| Compound | Case | Functional | Remark | Result |
|---|---|---|---|---|
| rhombohedral double perovskite BiBa2SbO6 | bismuth-on-barium antisite | ML-r2SCAN with HSE06 band edges | further charges may be stable | (+/0) charge transition level above the VBM 2.06 eV |
| a-Ge24Se7Si33Te36 | - | ML-r2SCAN+D3 | a learned potential made the glass | per-atom formation energy 0.03 eV per atom |